Task: estimate the ML-r2SCAN result for Sc$_3$Pd$_4$In (Pmma, No. 51).
Answer: shear modulus G 36.0 GPa

Q: What does ML-r2SCAN give for Rb$_2$RaSe$_2$ (R$\bar{3}$m, No. 166)?
A: The shear modulus G is 9.9 GPa.